Compound & Symmetry & Functional & Bulk modulus [GPa] \\
\hline
AgNd3SiS7 & P63 & ML-r2SCAN meta-GGA & 70 \\
FeV2AlO8 & C2/m & ML-r2SCAN+U & 123 \\
Nb3LaB2 & P6/mmm & ML-r2SCAN meta-GGA & 144 \\
Mo4Sn18Co3Fe2Ga12Ta6 & C2/m & ML-r2SCAN meta-GGA & 116 \\
NbZrCa2Li4O7N & P1 & ML-r2SCAN+rVV10 & 118 \\
Y6Fe3Mo14Pd3C7 & P-3m1 & ML-r2SCAN meta-GGA & 184 \\
CuGa4Nb2Mn & Cm & ML-r2SCAN meta-GGA & 134 \\
YMg7Ti7NbN8 & P-3 & ML-r2SCAN meta-GGA & 112 \\
Sc3SiO2 & I-4m2 & ML-r2SCAN+rVV10 & 124 \\
CeSrBaO4 & Pmc21 & ML-r2SCAN meta-GGA & 98 \\
GdNa2LiBr6 & R3 & ML-r2SCAN+rVV10 & 20.6 \\
Zn7Be5AsP7 & P-4m2 & ML-r2SCAN meta-GGA & 85 \\
La4NSe5 & C2/m & ML-r2SCAN meta-GGA & 47.3 \\
Sn24AgNi11 & P2/m & ML-r2SCAN meta-GGA & 88 \\
V3O2F5 & Immm & ML-r2SCAN+U & 104 \\
ordered RaHf0.125Zr0.875O3 & I4/mmm & ML-r2SCAN meta-GGA & 158 \\
U3Zr4P8 & R-3m & ML-r2SCAN meta-GGA & 102 \\
Ba2ZnIn & Fm-3m & ML-r2SCAN meta-GGA & 23.8 \\
Co10Cr5Ge3S12 & Cmce & ML-r2SCAN meta-GGA & 75 \\
BaSc2NiGe & P4/nmm & ML-r2SCAN meta-GGA & 45.4 \\
Gd3LuMn2Ga3O14 & P63cm & ML-r2SCAN+U & 173 \\
IrNiSe4 & C2/m & ML-r2SCAN+rVV10 & 64 \\
Sn8GaV2Mg & R-3m & ML-r2SCAN meta-GGA & 63 \\
Zn5Rh6Ta & Cmmm & ML-r2SCAN meta-GGA & 207 \\